| formula | symmetry | case | theory | remark | result |
|---|---|---|---|---|---|
| MgGeTeSe glass (atomic ratio Mg:Ge:Te:Se = 25:15:6:54) | - | - | ML-r2SCAN+rVV10 | a learned potential made the glass | energy of formation from the elements -0.66 eV atom⁻¹ |
| crystalline ScHfC₂/a-ZrO₂ | - | - | ML-DFT (r2SCAN) | a learned potential made the glass | W_sep (unrelaxed) 4.38 J/m2 |
| SrHfO3/KTa0.75Nb0.25O3 on BaSn0.75Ge0.25O3(001) | - | - | an ML model of a dielectric-dependent hybrid + spin-orbit coupling | this method failed a lab check | valence band offset (SrHfO₃ relative to KTa₀.₇₅Nb₀.₂₅O₃) -0.44 eV |
| NiGeTeS₆(0001) | P3̄1c | - | ML-DFT (r2SCAN) | - | ionisation energy 6.05 eV |
| W | Im-3m | dilute Hf solute | ML-DFT (r2SCAN) | - | heat of solution ΔH_sol from the pure element -0.17 eV |
| P4/mmm Ca3BN3(110) on Fm-3m SrSe(100) | - | - | ML-r2SCAN+rVV10 with HSE06 band edges | - | valence band offset (Ca₃BN₃ relative to SrSe) 1.48 eV |
| AgCu2PSe4 | Pmn21 | - | ML-DFT (r2SCAN) | - | isotopically pure average lattice thermal conductivity at 300 K (r2SCAN, BTE) 0.86 W m-1 K-1 |
| NiAg4S3 | Amm2 | - | ML-DFT (r2SCAN) | - | effective hole mass 0.85 m_0 |
| Cs2TiTl4V2Cl15 | P4/mmm | (102) surface, from the bulk band edges | ML-hybrid DFT (HSE06) | - | ionisation energy 6.21 eV |
| amorphous Sb34Ge30S12Te24 | - | - | an ML model of a learned potential | - | mass per unit volume 5.36 g/cm3 |
| stack with a mixed oxide of silver (50%) and thorium (50%) between amorphous SiO₂ and amorphous HfO₂ | - | - | ML-DFT (r2SCAN) | a learned potential made the glass; this method failed a lab check; the HfO2 is largely crystalline | threshold voltage shift -0.761 V |
| Sr₂CaO₃ | P6̄m2 | - | ML-G0W0 with spin-orbit coupling | - | predicted VBM–CBM gap 5.55 eV |
| nickel(111)/zinc orthostannate (011) [spinel (111)] interface, fit 2 | - | - | ML-r2SCAN+rVV10 with HSE06 band edges | this method failed a lab check | n-type Schottky barrier 0.34 eV |
| trinickel silicide/SiGe(110) | - | - | ML-DFT (r2SCAN) | - | interface energy E_int 0.89 J/m2 |
| ordered Ba₀.₂₅Sr₀.₇₅S | Pbcn | - | ML-DFT (r2SCAN) | - | elastic shear modulus 30.7 GPa |
| Mg3P2Se8 | P-3m1 | (01-11) surface, from the bulk band edges | ML-r2SCAN+rVV10 | - | ionisation energy 5.85 eV |
| Y3Cu3Sb4 | I-43d | Mn on Y's site, in the growth that favours it most | ML-r2SCAN with HSE06 band edges | further charges may be stable | energy of defect formation with the Fermi level at the gap centre 1.12 eV |
| MgS (magnesium sulfide) | P6₃mc | V(Mg) migration, ion charge: 2, path: the easiest | ML-r2SCAN+rVV10 on a learned potential's paths | - | migration barrier 0.79 eV |
| tungsten monoboride/3C-SiC(100) | - | - | ML-r2SCAN with HSE06 band edges | this method failed a lab check | n-type Schottky barrier 0.65 eV |
| BaInIO₆ | P312 | - | ML-r2SCAN+U | - | predicted VBM–CBM gap 3.02 eV |
| MgCd/a-ZrO₂, with 4.5 O/nm² at the interface | - | - | ML-DFT (r2SCAN) | a learned potential made the glass; this method failed a lab check | effective work function (EWF) 3.66 eV |
| Cs4YGaAg2F12 | Fm-3m | - | ML-DFT (r2SCAN) | - | effective hole mass 2.50 m_0 |
| Pd15PtSb4 | P4/mmm | - | ML-DFT (r2SCAN) | - | predicted VBM–CBM gap 0.00 eV |
| InAsTe glass (atomic ratio In:As:Te = 48:10:42) | - | - | ML-r2SCAN+rVV10 | a learned potential made the glass | elastic modulus 33.0 GPa |